## ZnSe (P63mc), As on Se's site
ML-hybrid DFT (HSE06) results
remark: further charges may be stable
transition level ε(-/0) measured from the VBM: 0.61 eV

## Lu4Be4Te8Pd3Pb2 (Pmmm)
ML-r2SCAN+rVV10 results
predicted bandgap energy: 0.04 eV